At the ML-r²SCAN+rVV10 level, the (110) face of Al1 La3 Te6 (Cmc21) shows a surface energy σ of 0.50 J m-2. At the ML-r²SCAN with hybrid band edges level, an a-Si0.6Be0.4O0.97N0.42/GaN stack (remark: a learned potential made the glass; this method failed a lab check) shows a conduction band offset (Si0.6Be0.4O0.97N0.42 relative to GaN) of 3.40 eV. According to ML-DFT (r2SCAN), the GaP(001)–Co interface has a γ_int of 1.49 J m-2. According to ML-r²SCAN+rVV10 with HSE06 band edges, Ge4As2Te7(0001) on Na2Se(111) has a valence band lineup (Ge4As2Te7 measured from Na2Se) of 0.54 eV. At the ML-r²SCANh level, Li2 S1 (Fm-3m) (remark: without LO-TO splitting) shows a highest Γ-point phonon frequency of 379 cm⁻¹. According to ML-DFT (r2SCAN), Al8 La3 Sc1 (R3m) has an ω_p of 3.19 eV. According to ML-DFT (r2SCAN), the (0001) surface of Na2Ca6Ti12Al32Cl (R-3m) has a surface energy σ of 0.34 J m-2. At the ML-r²SCAN+rVV10 with HSE06 band edges level, a PrMg2(100)/Cu2ZnGeSe4(101) stack (remark: this method failed a lab check; 4f levels left out) shows an n-type SBH of 0.03 eV. At the ML-r²SCAN+rVV10 level, amorphous hafnium boron barium silicon oxide (B/(Hf+B+Ba+Si) = 0.32, Ba/(Hf+B+Ba+Si) = 0.17, Si/(Hf+B+Ba+Si) = 0.09) (remark: a learned potential made the glass) shows a mass density of 5.92 g/cm^3. According to ML-r²SCAN and r²SCAN+rVV10, Mg3 Mn1 Se4 (P-43m) has a low-frequency dielectric constant of 6.9. At the ML-r²SCAN+rVV10 level, Rb2CeThSe4 (P2/m) shows a shear modulus of 21.1 GPa. At the ML-DFT (r2SCAN) level, Ga2 Rh1 Sr5 (Pbam) shows an E_form of -0.31 eV per atom. At the ML-DFT (r2SCAN) level, the (10-12) face of K2 O8 P2 Rb1 Sc1 (P-3m1) shows an ionization potential of 5.59 eV. At the ML-r²SCAN+rVV10 level, the (100) face of As3 Au5 Fe2 (I4/mmm) shows an electron work function of 4.84 eV. According to ML-DD-RSH-CAM, a native Al interstitial (Al(i)) in Al6 Hg1 Se12 Zn2 (Fd-3m) (remark: further charges may be stable) has a transition level ε(+1/0) measured from the VBM of 1.99 eV. At the ML-DFT (r2SCAN) level, Ag4 Ca1 Mg1 S8 W2 (C2/c) shows an electronic contribution to the dielectric constant from r2SCAN of 7.62. At the ML-r²SCAN+rVV10 level, BaMg2P2(0001) on NaCl(100) (remark: this method failed a lab check) shows a work per unit area to separate the interface into two free surfaces of 0.48 J m-2. At the ML-HSE06+SOC level, AlAs0.5625Sb0.4375/In0.9375Ga0.0625As0.8125P0.1875 on InP(001) (remark: this method failed a lab check) shows a conduction band lineup (In0.9375Ga0.0625As0.8125P0.1875 measured from AlAs0.5625Sb0.4375) of -0.94 eV. At the ML-r²SCAN+U level, Co1 Ni2 O10 Se1 W1 (P1) shows a shear modulus of 70 GPa. According to ML-r²SCAN+rVV10, Cm InGa3N4(010) [wurtzite (11-20)] on P21/c ZnAs2(100) (remark: this method failed a lab check) has a work per unit area to separate the interface into two free surfaces of 1.03 J m-2. At the ML-DFT (r2SCAN) level, Al8 As7 Cd2 P1 Te2 (P21/c) shows an electronic contribution to the dielectric constant from r2SCAN of 8.2. According to ML-r²SCAN+rVV10 with HSE06 band edges, Tl(0001)/BeAl2O4(100) has an n-type SBH of 4.76 eV. At the ML-HSE06+SOC level, ZnSe/Zn0.875Cd0.125S0.5Te0.5 on In0.25Ga0.75As(001) (remark: this method failed a lab check) shows a conduction band lineup (Zn0.875Cd0.125S0.5Te0.5 measured from ZnSe) of 0.24 eV. At the ML model of an optimally tuned hybrid with spin-orbit coupling level, Be2 Ge1 I6 (R-3m) shows an estimated VBM–CBM gap of 3.83 eV.